Approximate values from a learned model

| formula | symmetry | case | theory | remark | result |
|---|---|---|---|---|---|
| GaAs₀.₁₈₇₅Sb₀.₈₁₂₅/InAs₀.₈₇₅Sb₀.₁₂₅ heterostructure, (110) orientation, at the in-plane lattice constant of GaSb | - | - | ML-HSE06 + spin-orbit coupling | this method failed a lab check | CBM of InAs₀.₈₇₅Sb₀.₁₂₅ relative to GaAs₀.₁₈₇₅Sb₀.₈₁₂₅ -0.6 eV |
| GaSbTeZn | R3m, no. 160 | - | ML-r2SCAN+rVV10 | - | shear modulus μ 30 GPa |
| BaB₂Se₆(001) (Cmce) on a KMgF₃(100) (Pm-3m) substrate | - | - | ML-r2SCAN+rVV10 with HSE06 band edges | - | VBM of BaB₂Se₆ relative to KMgF₃ 3.6 eV |
| CRuTi₃ | P4/mmm, no. 123 | Ti_Ru + Ru_Ti antisite pair, charge: 0 | ML-r2SCAN | - | E_f (close antisite pair) 1.9 eV |
| amorphous Zr61Mo39 oxynitride with 17% N | - | - | ML-r2SCAN+rVV10 | a learned potential made the glass | Young's modulus 119 GPa |
| OSe₃Si₂ | P-4n2, no. 118 | neutral silicon vacancy (VSi), μ_Si at the Si-rich limit | ML-r2SCAN | - | E_f 4.5 eV |
| F₁₅SeSr₄Y₃ | P-6m2, no. 187 | - | ML-r2SCAN | - | bulk modulus 90 GPa |
| Sr2GaSiP | P21/m | Li on Sr's site | ML-DD-RSH-CAM | further charges may be stable | (0/-) CTL above the VBM 0.0 eV |
| P42/mnm TiO2(110) on P21/c TaON(100) | - | - | ML-r2SCAN+rVV10 with HSE06 band edges | - | VBM of TiO₂ relative to TaON -0.5 eV |
| amorphous Si82Ta18 oxynitride with 22% N | - | - | ML-HSE06 | a learned potential made the glass | predicted E_g (with band tails) 3.5 eV |
| Ni8Ga7Ge | R3 | (01-12) surface | ML-r2SCAN | - | surface energy 1.5 J m-2 |
| Al₂CoCr | P4mm, no. 99 | - | ML-r2SCAN | - | plasma frequency ω_p 2.8 eV |